At the ML-r2SCAN+SOC level, Rb2KGaBi2 (R-3, No. 148) shows a k-linear spin-splitting coefficient of the valence band of 0.0000 eV Å.
According to ML-HSE06+SOC, GaAs0.3125Sb0.6875/In0.75Ga0.25As on GaAs(110) has a predicted bandgap of GaAs0.3125Sb0.6875 of 0.500 eV.
According to ML-r2SCAN meta-GGA, Ti8CuNiIr7Pd7 (Cm) has a ħω of the lowest plasmon of 11.6 eV.
According to ML-r2SCAN meta-GGA, Y3Tc4In7 (C2/m) has an imaginary part of the interband dielectric function at 0.5 eV of 64.
According to ML-r2SCAN meta-GGA, a neutral vacant B site in CrB2 (P6/mmm, No. 191) (B-rich regime) has an unrelaxed formation energy E_f of 1.36 eV.
At the ML-r2SCAN meta-GGA level, Ra2BiScO6 (P2_1/c, No. 14) shows an integrated molar absorption coefficient of the strongest IR band of 1660 km/mol.
According to ML-HSE06 hybrid DFT, Cl on the O site in GeO2 (P4_2/mnm, No. 136) (remark: further charges may be stable) has a trap depth Ec − Et (1+/0) of 0.04 eV.
At the ML-r2SCAN meta-GGA level, a neutral vacant O site in ordered Si0.5Ge0.5O2 (Cmmm, No. 65) (O-rich regime) shows an unrelaxed formation energy E_f of 6.0 eV.
At the ML-r2SCAN+U shifted to the HSE06 gap level, CaMgNi2F8 (Cmmm, No. 65) shows a zero-frequency electronic birefringence Δn(0) of 0.028.
At the ML-r2SCAN meta-GGA level, Ti6Si2As (P-62m, No. 189) shows an imaginary part of the interband dielectric function at 1.5 eV of 33.9.
According to ML-r2SCAN meta-GGA, Co3RhC (P6_3mc, No. 186) has an E_coh per atom of 5.24 eV/atom.
At the ML-r2SCAN meta-GGA level, Zr2Al2Cu (C2/m, No. 12) shows an imaginary part of the interband dielectric function at 1.5 eV of 22.2.
According to ML-r2SCAN+rVV10 shifted to the HSE06 gap, Ca3BiP (C2/c) has a birefringence at a wavelength of 589 nm of 0.27.
According to ML-r2SCAN meta-GGA, Ca6Ga3Cu6Si8Pt10 (R-3, No. 148) has a CIE L* of 78.2.
According to ML-r2SCAN meta-GGA, SrYSn2Ru2 (P422, No. 89) has a real dielectric function ε1(633 nm) of 2.6.
At the ML-r2SCAN meta-GGA level, Sr2PdH4 (Pnma, No. 62) shows a ν of 0.250.